A fitted model's guesses for possibly hypothetical materials (not simulated directly).

With ML-r2SCAN, we obtain for tetragonal W5Mo4Cr (P4/mmm, No. 123) a bulk modulus of 295 GPa.

Calculations on trigonal Nd2Ni4GeB8 (P-3, No. 147) with ML-r2SCAN yield a bulk modulus of 183 GPa.

With ML-r2SCAN+rVV10, we obtain for CsYCdS3 (Cmcm) a bulk modulus of 31 GPa.

With ML-r2SCAN+U, we obtain for trigonal Mg11O12 (P3112, No. 151) a bulk modulus of 156 GPa.

Calculations on orthorhombic NiMn15O32 (Pca21, No. 29) with ML-r2SCAN+U yield a bulk modulus of 158 GPa.

With ML-r2SCAN, we obtain for tetragonal AgIn3P2O2 (P-4m2, No. 115) a bulk modulus of 77 GPa.

With ML-r2SCAN, we obtain for triclinic Ca4La2SbN2 (P1, No. 1) a bulk modulus of 42 GPa.

Calculations on Nb4MoO13 (Pm) with ML-r2SCAN yield a bulk modulus of 138 GPa.